Wherever a method is named below, the value is a machine-learned estimate of what it would give, not a calculation or measurement. Some random noise has been added.

When Sr on Ge's site next to interstitial Pd in diamond-cubic Ge (Fd-3m) is treated with surrogate HSE06 hybrid DFT, the binding energy (positive if they attract) (between neutral defects) is 2.2 eV.
Estimated E_bind for neutral defects (positive if bound) for the titanium-ruthenium pair (Ti_i–Ru_i) in diamond cubic Si (Fd-3m) (surrogate HSE06 hybrid DFT): 1.0 eV.
Estimated stepwise interstitial binding energy for the vacancy-centred Bi4V cluster in diamond-cubic Ge (Fd-3m) with an extra Cl atom between lattice sites attached (remark: all defects neutral) (surrogate HSE06 hybrid DFT): 0.37 eV.
For the complex formed when a single C interstitial joins a vacant site bordered by three N in substitutional positions in α-germanium, the surrogate HSE06 hybrid DFT interstitial detachment energy (cost of moving the added interstitial far from the cluster, all species neutral) is 3.53 eV.
For reference, the surrogate HSE06 hybrid DFT attachment energy (one extra neutral interstitial joining a neutral cluster, positive if bound) for the vacancy-centred Ga2V cluster in elemental silicon-I after capturing a single F interstitial is 2.8 eV.
Density functional theory with surrogate HSE06 hybrid DFT puts the Eb for neutral defects (isolated defects minus complex) for Si-site Co adjacent to Ge-site Sr in zincblende Si0.5Ge0.5 (ordered alloy phase) at 2.0 eV.
Surrogate HSE06 hybrid DFT incremental binding energy (separate cluster and interstitial minus the combined complex, all neutral) for the defect in diamond-cubic Ge (Fd-3m) made by adding the Ni_i defect to the dopant-decorated vacancy P4V: about 3.5 eV.
The sequential binding energy (energy with which the preformed neutral cluster holds one further neutral interstitial) that surrogate HSE06 hybrid DFT assigns to a monovacancy with three Al substituted in its first shell in germanium (Ge) after capturing Hf at an interstitial site is 1.96 eV.
Density functional theory with surrogate HSE06 hybrid DFT puts the binding energy Eb (neutral defects, positive = bound) for the Mn_i-Pd_i associate in silicon-I at 0.9 eV.
Checked the surrogate HSE06 hybrid DFT pair binding energy (neutral pair from neutral constituents, energy released on pairing) for S_{i}–Pd_{Si} in diamond cubic elemental silicon and got 1.5 eV.
Surrogate HSE06 hybrid DFT | a vacant site bordered by two Al and two P in substitutional positions in α-Ge | cluster binding energy (isolated neutral vacancy and dopants minus the neutral cluster) | 3.6 eV
For Sc on Si's site next to Y on Si's site in zinc-blende SiGe (F-43m, an ordered alloy), the binding energy (positive if they attract) (between neutral defects) expected from surrogate HSE06 hybrid DFT is 1.4 eV.
The table lists the surrogate HSE06 hybrid DFT binding energy (neutral pair from neutral constituents, energy cost of separating the pair) for a Zr–O defect pair (Zr_Si–O_i) in diamond cubic elemental silicon as 1.1 eV.
We report the surrogate HSE06 hybrid DFT E_bind (energy released on pairing) for neutral pair from neutral constituents for a complex of interstitial Fe and interstitial Zr in zincblende SiGe (ordered alloy phase) as 1.8 eV.
